Estimates, from a fitted model

For each compound: ML-estimated band gap [eV]; ML-estimated Debye θ [K]; ML-estimated highest optical phonon frequency [cm⁻¹]; ML-estimated thermal conductivity [W/mK]
Li0.18Ni0.82O = 3.74 600 515 13
InSb0.01P0.99 = 1.33 300 319 34
BaBiTe2.85Se0.15 (No. 19) = 0.34 160 154 0.43
Li5Be2Cd3N5 = 1.94 520 794 5.0
SnZr0.67Ti0.33Se3 = 0.82 200 276 0.79
Na6In6Ge5Se2S18 = 2.84 210 404 1.1
Ge2SN2 = 3.13 440 813 18
Sr3As2 = 1.17 230 178 1.5
Zn2SbP3 = 1.41 350 407 5.0
Ca3Cu0.4Mn1.6Cl2O4 = 2.81 380 614 3.2
ZnGa1.9Al0.1SSe3 = 2.80 270 362 2.8
Nb0.32Mn0.68S2 = 1.07 300 415 4.7
CsSmSnSe3.7O0.3 = 1.99 150 365 0.59
Bi2S0.36O2.64 = 2.39 200 608 1.2
CuHg2RbSe4 = 1.15 140 241 0.43
Cd2GaCuS4 (No. 121) = 2.03 270 347 4.0
KLaC0.97Ge0.03O4 = 6.20 370 1430 1.8
BaMnF9 = 2.67 240 760 1.2
Na0.1Li0.9SbSe2 = 0.85 200 282 0.9
As1.84P0.16Se3 = 1.91 180 351 1.1
Bi2Te2.96Se0.04 = 0.18 160 136 1.4
Y2Hg3Ge2S8 = 2.44 210 395 0.8
Ti2SnPb2Se5S2 = 0.70 190 345 0.58
Sr2SiS4 = 3.87 270 550 1.2
CuGa0.95Al0.05Se2 = 1.72 260 304 3.9
Lu3AgGeS7 = 2.52 260 417 1.0
Y0.8Al0.2F3 = 10.49 440 593 3.0
CuSmBrO2 = 2.08 260 657 2.6
NaY(W2O5)2 = 1.12 390 835 3.8
SmTe0.7Se0.3 = 0.44 190 157 5.6
CsTiSe3 = 0.77 160 336 0.56
Ba2YS4.95Te0.05In = 2.91 260 377 1.0